None of the values below was calculated or measured; each is a machine-learned estimate of what the named method would yield. Some random noise has been added.

Here the work of separation (relaxed separated slabs minus the joined interface, per unit area, with the impurity on its preferred side) for a layer of Sb(0001) on a substrate of fluorite-type CoSi2(110) with Mg at 3/4 monolayer coverage sandwiched between them (remark: this method has passed no lab check, and failed one on pairs that react) is given by estimated r2SCAN+rVV10 as 1.40 J/m².
Q: What is the estimated HSE06 binding energy (neutral pair relative to its separate neutral parts, positive if bound) for As occupying one Si site in the first coordination shell of Fe at an interstitial site in SiGe? A: about 0.14 eV.
For GaAs (F-43m) with Ni substituting for Ga sitting right next to one Mn atom in an interstitial position, the pairing energy (isolated neutral defects minus neutral pair, positive if bound) expected from estimated HSE06 is 1.4 eV.
The predicted binding energy of the added interstitial for a single Nb interstitial added to the dopant-decorated vacancy CV in germanium (remark: all defects neutral), using estimated HSE06, is 4.43 eV.
The entry for the Ir(111)/B-ended aluminium diboride-type TiB2(0001) boundary decorated with 7.2 atoms/nm² of H (remark: this method has passed no lab check, and failed one on pairs that react) records the estimated r2SCAN+rVV10 impurity-modified work of separation as 2.6 J/m².
Method: estimated r2SCAN+rVV10; property: relaxed separation work; structure: the Cu(001)/TiO2-ended cubic perovskite-type BaTiO3(001) boundary decorated with O at a coverage of 1/2 ML (remark: this method failed a lab check: a work of adhesion's change between two substrates); value: 0.7 J/m².
What does estimated r2SCAN give for the interfacial work of separation (both surfaces relaxed, impurity retained by the one that binds it more strongly) of the interface between Pt(111) and TiO2(110) (rutile structure) containing O impurities at 1.2e15 cm⁻² (remark: not checked against measurements)? 0.3 J/m².
Method: estimated HSE06; property: total vacancy-dopant binding energy; structure: the vacancy-centred Sn2AlV cluster in silicon (remark: all defects neutral); value: 3.05 eV.
For the Bi_Ti substitutional defect and substitutional Be on the Ti site in adjacent positions in the SrTiO3 lattice (remark: all defects neutral), estimated HSE06 gives the binding energy as 3.0 eV.
